Machine-learning estimates, not calculations

Task: estimate the ML-HSE06 result for a nearest-neighbor pair of a fluorine interstitial and lanthanum at a hafnium site in HfO2 (Pca21).
Answer: pair binding energy (La_Hf(+1) + F_i(+1) → La_Hf–F_i(+2)) 1.13 eV